formula & space group & method & remark & result \\
\hline
a-SiO2/a-HfO2 interface with Al–Ho oxide interlayer (cation ratio 50:50, total cation dose 3.6×10¹⁴ cm⁻²) & - & ML-r2SCAN & a learned potential made the glass; this method failed a lab check; the HfO2 is largely crystalline & Vt shift -0.15 V \\
NaBi & P21/c & ML-HSEsol & - & predicted band gap Eg 0.4 eV \\
Ru (11-20)–BiOCl monolayer interface & - & ML-r2SCAN+rVV10 with HSE06 band edges & this method failed a lab check & Schottky barrier Φn -0.3 eV \\
HfPd15Ru48 & Fmm2 & ML-r2SCAN & - & modulus of rigidity (G) 144 GPa \\
YGa3NiSe3 (001) surface & Cm & ML-r2SCAN+D4 & - & surface energy γ 0.4 J m⁻² \\
ordered Mg0.25Hg0.5Zn0.25S & I-42m & ML-HSE06 & - & predicted band gap Eg 1.9 eV \\
Rh(111) on NiSi2(111) (fluorite structure) & - & ML-r2SCAN+rVV10 & this method failed a lab check & work of separation 4.3 J m⁻² \\
Cu3Au(111) on TiO2(110) (rutile structure) & - & ML-r2SCAN+rVV10 & this method failed a lab check & work of separation 1.1 J m⁻² \\